Rough figures, taken from calculations and perturbed at random

monoclinic ZrO2 in P21/c, Si on Zr's site next to Sr on Zr's site
functional: approximate HSE06
remark: the host may rearrange around Si_Zr–Sr_Zr(0); the host may rearrange around Sr_Zr(+2)
binding energy evaluated at the host's own trapped hole's level: 0.35 eV

silicon, single As atom replacing Si next to a single P atom replacing Si
functional: approximate HSE06
binding energy (attraction positive) for As_Si(+1) + P_Si(+1) → As_Si–P_Si(+2): -1.03 eV